According to ML-r2SCAN meta-GGA, an YTe/ZnSe(001) stack has an interfacial energy γ of -0.98 J m⁻².
According to ML-HSE06 hybrid DFT, Na2GeSeSO (Cmc21) has an estimated band-gap energy of 3.40 eV.
At the ML-r2SCAN+U level, Tc3O5 (P-1, #2) shows an estimated band-gap energy of 0.31 eV.
At the ML-r2SCAN+rVV10 with HSE06 band edges level, a PrOCl(001)/CaS(100) heterostructure (remark: 4f levels left out) shows a valence band offset of PrOCl with respect to CaS of -2.09 eV.
At the ML-r2SCAN+rVV10 level, Ce(001) on VSi-ended V3Si(001) (remark: this method failed a lab check) shows an ideal work of separation (W_sep) of 3.24 J m⁻².
At the ML-r2SCAN+rVV10 level, Rb2KTaTe4 (I-42m, #121) shows an electron effective mass of 0.80 mₑ.
At the ML-HSE06 hybrid DFT level, amorphous Si86Ta14 oxynitride with 40% N (remark: a learned potential made the glass) shows an estimated Eg (with band tails) of 3.31 eV.
At the ML-r2SCAN meta-GGA level, Ta6VRe3Mo11 (Pn-3) shows a free-carrier plasma frequency of 4.92 eV.